README: all listed values are machine-learned estimates of what the stated method would give and should not be cited as calculations or measurements. Some random noise has been added.

Modelling an interstitial Cr atom bound to the dopant-decorated vacancy Sn3V in Ge (remark: all defects neutral) with surrogate HSE06, one finds that the interstitial-to-cluster binding energy is 2.3 eV.
Surrogate HSE06 binding energy of the added interstitial for a monovacancy with three Sn substituted in its first shell in diamond-cubic Ge (Fd-3m) with the B_i defect attached (remark: all defects neutral): 4.77 eV.
Modelling a single B interstitial trapped by the dopant-decorated vacancy Mg3V in diamond cubic Si (Fd-3m) with surrogate HSE06, one finds that the attachment energy (one extra neutral interstitial joining a neutral cluster, positive if bound) is 3.4 eV.
For an interstitial C atom attached to a vacancy decorated with two Sb on adjacent substitutional sites in Si, we find the surrogate HSE06 interstitial detachment energy (cost of moving the added interstitial far from the cluster, all species neutral) to be 4.35 eV.
Estimated complex binding energy for neutral defects (positive if bound) for a vacancy of Ge next to interstitial Mn in diamond-cubic Ge (Fd-3m) (surrogate HSE06): 3.4 eV.
Note on a single Mo interstitial attached to a vacancy whose nearest neighbours include three Ga in diamond cubic Si: trapping energy (energy released when the neutral cluster binds one more neutral interstitial) with surrogate HSE06 is 2.1 eV.
The surrogate HSE06 data give the total binding energy for a dopant-vacancy complex of composition B2SeV in Si (remark: all defects neutral) as 4.0 eV.
Here the Eb (neutral defects, isolated defects minus complex) for the Fe-H pair (Fe_Ge–H_i) in diamond-cubic germanium is given by surrogate HSE06 as 2.0 eV.
The binding energy (positive if they attract) (between neutral defects) that surrogate HSE06 assigns to chromium substituting for silicon adjacent to the ruthenium interstitial in zinc-blende SiGe (F-43m, atomically ordered alloy) is 2.05 eV.
Q: What is the surrogate HSE06 trapping energy (energy released when the neutral cluster binds one more neutral interstitial) for interstitial B bound to the dopant-decorated vacancy SV in diamond-cubic germanium (Fd-3m, no. 227)? A: 4.3 eV.
The table lists the surrogate HSE06 interstitial trapping energy (energy before capture minus energy after, neutral charge states throughout) for a single Nb interstitial held at a monovacancy with four S substituted in its first shell in Si as about 0.7 eV.
